Machine-learning estimates, not calculations

bulk hexagonal BN, Ba atom occupying a B site paired with a missing B atom
functional: surrogate HSE06
pair binding energy (Ba_B(-1) + v_B(-2) → Ba_B–v_B(-3)): 1.56 eV

silicon, nearest-neighbour configuration of substitutional Sb on the Si site and Ag occupying one Si site
functional: ML-estimated HSE06
binding energy (attraction positive) for Ag_Si(-1) + Sb_Si(+1) → Ag_Si–Sb_Si(0): 0.76 eV

β-Ga2O3, Sr_Ga-V_Ga pair
functional: ML-predicted HSE06
binding energy (attraction positive) for Sr_Ga(-1) + v_Ga(-2) → Sr_Ga–v_Ga(-3): 0.14 eV

beta-Si3N4, P-on-Si substitution with N substituting for Si as its nearest neighbour
functional: surrogate HSE06
fixed-charge binding energy for N_Si(+1) + P_Si(+1) → N_Si–P_Si(+2): -0.28 eV

wurtzite GaN (P63mc), Li on Ga's site next to interstitial C
functional: ML-predicted HSE06
charge-conserving binding energy for Li_Ga(-2) + C_i(+1) → Li_Ga–C_i(-1): 2.36 eV

rutile GeO2, Al on Ge's site next to Si on Ge's site
functional: estimated HSE06
Fermi-level-dependent binding energy at the valence band's top: 0.14 eV

HfZrO4 (Pc), O_i interstitial beside a Na atom occupying a Zr site, an ordered alloy
functional: ML-predicted HSE06
binding energy of the complex formed via Na_Zr(-1) + O_i(+2) → Na_Zr–O_i(+1): 1.9 eV

theta-Al2O3, complex of a Cd atom occupying an Al site and interstitial H
functional: estimated HSE06
binding energy (positive if they attract) (Cd_Al(-1) + H_i(+1) → Cd_Al–H_i(0)): 0.94 eV

zinc-blende SiGe (F-43m), Se at a site normally held by Ge and the Lu-on-Ge substitution side by side, an ordered alloy
functional: surrogate HSE06
reaction energy gain for Lu_Ge(-1) + Se_Ge(0) → Lu_Ge–Se_Ge(-1): 0.51 eV

rhombohedral LaAlO3, Na_La-H_i complex
functional: estimated HSE06
binding energy (positive if they attract) (Fermi level at mid-gap): 0.91 eV

zinc-blende gallium arsenide (F-43m, no. 216), substitutional Si impurity at the Ga site complexed with a vanadium interstitial
functional: ML-predicted HSE
association energy (positive means attraction) for neutral pair from neutral constituents: 0.31 eV

bixbyite In2O3, Be on In's site next to interstitial Na
functional: ML-predicted HSE06
charge-neutral pair binding energy: 2.42 eV